Estimates from a network trained on simulations for materials that may not exist (not first-principles results)

Q: What does ML-r2SCAN+rVV10 give for tetragonal YSi2(001)/SiC(110) (F-43m) (remark: this method failed a lab check)?
A: The ideal work of separation is 2.57 J/m^2.

Task: estimate the ML-r2SCAN+rVV10 result for Pnma Bi2S3(100) on R-3m RbLuS2(10-14) (remark: this method failed a lab check).
Answer: ideal work of separation 0.44 J/m^2

Task: estimate the ML-r2SCAN+rVV10 result for I4/mcm Ta2Ni(110) on C2/m In2Ge2O7(110) (remark: this method failed a lab check).
Answer: ideal work of separation 3.71 J/m^2

Q: What does ML-r2SCAN+rVV10 give for NiSi2(110)/La2SiO5(100) (remark: this method failed a lab check)?
A: The ideal work of separation is 0.86 J/m^2.

Task: estimate the ML-r2SCAN+rVV10 result for Ti3InN(110)/GaAs(110), coincidence cell 3 (remark: this method failed a lab check).
Answer: ideal work of separation 2.93 J/m^2

Q: What does ML-r2SCAN+rVV10 give for PdCu3(100)/ZnSe(100) (remark: this method failed a lab check)?
A: The ideal work of separation is 1.79 J/m^2.

Task: estimate the ML-r2SCAN+rVV10 result for Pnma NiGe(001) on F-43m ErNiSb(100) (remark: this method failed a lab check).
Answer: ideal work of separation 2.28 J/m^2

Q: What does ML-r2SCAN+rVV10 give for Pm-3m SrMg(110) on C2/m Al3Si(10-1) (remark: this method failed a lab check)?
A: The ideal work of separation is 1.62 J/m^2.

Task: estimate the ML-r2SCAN+rVV10 result for Cmcm FeAl6(001) on R-3c Ga2O3(0001) (remark: this method failed a lab check).
Answer: ideal work of separation 2.21 J/m^2

Q: What does ML-r2SCAN+rVV10 give for OsSi(100)/BeTe(110) (remark: this method failed a lab check)?
A: The ideal work of separation is 1.34 J/m^2.

Q: What does ML-r2SCAN+rVV10 give for InN(11-20)/BaTe2(112) (remark: this method failed a lab check)?
A: The ideal work of separation is 1.05 J/m^2.

Q: What does ML-r2SCAN+rVV10 give for F-43m CuCl(110) on Fm-3m VH2(111) (remark: this method failed a lab check)?
A: The ideal work of separation is 0.76 J/m^2.

Task: estimate the ML-r2SCAN+rVV10 result for Fm-3m NaF(100) on P63/mmc YSF(0001) (remark: this method failed a lab check).
Answer: ideal work of separation 0.54 J/m^2

Q: What does ML-r2SCAN+rVV10 give for Ag3Sn(100)/ScVO4(100) (remark: this method failed a lab check)?
A: The ideal work of separation is 0.54 J/m^2.

Task: estimate the ML-r2SCAN+rVV10 result for HoRh(111)/ZrN(100) (remark: this method failed a lab check).
Answer: ideal work of separation 2.77 J/m^2

Task: estimate the ML-r2SCAN+rVV10 result for PdSb2(100)/Sc2O3(100) (remark: this method failed a lab check).
Answer: ideal work of separation 0.90 J/m^2